Output of a DFT surrogate

[ML-r2SCAN+rVV10 with HSE06 band edges] Bi₄Si₃O₁₂(100)/Ge(110), lattice match 2: ΔEv (film relative to the substrate) = -2.97 eV
[ML-r2SCAN+rVV10 with HSE06 band edges] t-ZrO₂(101)/Rb₂HgO₂(101): ΔEv (film relative to the substrate) = -2.74 eV
[ML-r2SCAN+rVV10 with HSE06 band edges] SiGe(110)/LiBr(100): ΔEv (film relative to the substrate) = 2.82 eV
[ML-r2SCAN+rVV10 with HSE06 band edges] P3m1 CuScS2(11-20) on I4mm Pb2ZrTiO6(100) [perovskite (110)]: ΔEv (film relative to the substrate) = 2.00 eV
[ML-r2SCAN+rVV10 with HSE06 band edges] Fm-3m BaTe(100) on Fm-3m LaP(100): ΔEv (film relative to the substrate) = -0.81 eV
[ML-r2SCAN+rVV10 with HSE06 band edges] cubic CdS(110)/Ca₂GeS₄(010) (Ama2): ΔEv (film relative to the substrate) = 0.12 eV
[ML-r2SCAN+rVV10 with HSE06 band edges] TiO₂(110) (P4₂/mnm)/Ge(111): ΔEv (film relative to the substrate) = -2.78 eV
[ML-r2SCAN+rVV10 with HSE06 band edges] I-42m Cu2ZnGeS4(001) on P42/mnm TiO2(100): ΔEv (film relative to the substrate) = 2.58 eV
[ML-r2SCAN+rVV10 with HSE06 band edges] RbIO₃(11-20)/Nd₂O₂Se(01-11) (remark: 4f levels left out): ΔEv (film relative to the substrate) = -2.09 eV
[ML-r2SCAN+rVV10 with HSE06 band edges] GeSb₂Te₄(0001)/Y₂Si₂O₇(110): ΔEv (film relative to the substrate) = 3.05 eV
[ML-r2SCAN+rVV10 with HSE06 band edges] WS₂(0001)/Cu₂ZnGeTe₄(001): ΔEv (film relative to the substrate) = -0.57 eV
[ML-r2SCAN+rVV10 with HSE06 band edges] P42/nmc ZrO2(101) on F-43m ScAuSn(110): ΔEv (film relative to the substrate) = -4.55 eV
[ML-r2SCAN+rVV10 with HSE06 band edges] InGaP₂(100) [zincblende (110)]/Ag₂O(100): ΔEv (film relative to the substrate) = 0.47 eV
[ML-r2SCAN+rVV10 with HSE06 band edges] RbO(011)/ZnTe(110): ΔEv (film relative to the substrate) = 1.14 eV
[ML-r2SCAN+rVV10 with HSE06 band edges] C2/m Al2O3(100) on I4/mmm Sr3Ti2O7(001): ΔEv (film relative to the substrate) = -0.65 eV
[ML-r2SCAN+rVV10 with HSE06 band edges] F-43m InSb(110) on C2/m Ga2O3(100): ΔEv (film relative to the substrate) = 3.22 eV